Surrogate-model predictions

P42/mnm Ti2N(210) on Pm-3m TiRu(110) by ML-estimated r2SCAN+rVV10 → ideal work of separation 4 J m-2
hexagonal molybdenum disulfide (0001) with a ZrIr3(111) overlayer by ML-estimated r2SCAN+rVV10 (remark: this method failed a lab check: work of separation) → ideal work of separation 1.9 J m-2
cesium chloride (100) with an AlGaN2(100) [wurtzite (11-20)] overlayer by ML-estimated r2SCAN+rVV10 → ideal work of separation 0.5 J m-2
RbHoSe2(0001) with a magnesium oxide (100) overlayer by ML-estimated r2SCAN+rVV10 → ideal work of separation 0.2 J m-2